## La2Au5Si3 [P4mm]
ML-DFT-r2SCAN results
Drude plasma frequency: 4.13 eV

## (100) Sc5SnTe5 surface [C2/m]
ML-DFT-PBEsol results
work function φ: 4.07 eV

## Bi2Ti3O9 [P21], Bi and Ti on each other's sites, charge: 0
ML-DFT-r2SCAN results
total energy change on exchanging the positions of two nearby atoms: 1.97 eV

## BaGeF6 [R-3m], Ba-site K
ML-r²SCAN with HSE06 band edges results
remark: further charges may be stable
(0/-1) thermodynamic transition level above the valence band edge: 1.96 eV

## Pt4GaSi3 [Pm], (001) surface
ML-DFT-r2SCAN results
work function φ: 4.66 eV

## InHfSbS5 [P3m1]
ML-DFT-HSE06 results
estimated band gap: 1.22 eV

## amorphous Hf84Lu9Si7 oxynitride with 50% N
ML-r²SCAN+rVV10 results
remark: a learned potential made the glass
mass density ρm: 9.66 g cm⁻³

## P4/mbm Hf3Ge2(100)/F-43m BN(100) stack
ML-r²SCAN+rVV10 with HSE06 band edges results
remark: this method failed a lab check
ΦBn: 2.95 eV

## AlAsTe [P2_13]
ML-DFT-r2SCAN results
remark: without LO-TO splitting
highest phonon wavenumber at q = 0 (without LO–TO splitting): 285 cm⁻¹

## melt-quenched amorphous SiLaON (28.7 at.% Si, 6.3 at.% La, 61.1 at.% O and 3.9 at.% N)
ML-DFT-r2SCAN results
remark: a learned potential made the glass
estimated Eg including tail states: 3.91 eV

## amorphous Si92Y8 oxynitride with 17% N
ML-DFT-HSE06 results
remark: a learned potential made the glass
estimated Eg including tail states: 4.86 eV

## Cs5Ag2PO4 [P-42m]
ML-r²SCAN+U results
valence-band hole effective mass: 1.18 mₑ

## melt-quenched amorphous S-Sb-Nb-Ti (23 at.% Sb, 16 at.% Nb and 3 at.% Ti, balance S)
ML-r²SCAN with HSE06's shift results
remark: a learned potential made the glass; this method failed a lab check
estimated Tauc-plot optical bandgap: 1.53 eV

## Y3Au2Al7 [R-3m]
ML-DFT-r2SCAN results
incompressibility: 99 GPa

## NaBiTe2 [I4_1/amd], for T = 300 K
ML-DFT-r2SCAN results
phonon thermal conductivity of the isotopically pure crystal: 1.20 W/mK

## melt-quenched amorphous SiYAlON (18.7 at.% Si, 14.1 at.% Y, 6.2 at.% Al, 46.9 at.% O and 14 at.% N)
ML-DFT-HSE06 results
remark: a learned potential made the glass
estimated Eg including tail states: 4.58 eV